Neural-network predictions for known or invented materials (not simulated directly)

With ML-RPBE, we obtain for the CoZnNaO4 (10-2) surface (space group P21/c, #14) an adsorption energy of atomic chlorine at the GGA-RPBE level of 0.19 eV.
With ML-r2SCAN, quasi-harmonic to first order, we obtain for PdCu6Zn5Ca4N (space group Cmmm, #65) a r²SCAN orientation-averaged coefficient of linear thermal expansion at room temperature of 16.5 ppm/°C.
With ML-DFT-HSE06, we obtain for SiGeC2O8 (space group Cc, #9) an estimated E_gap of 6.51 eV.
With ML-r2SCAN+U, we obtain for MgAl18Ni8GeO38 (space group P-1) (remark: without LO-TO splitting) a maximum zone-center phonon frequency (no LO-TO splitting) of 804 cm⁻¹.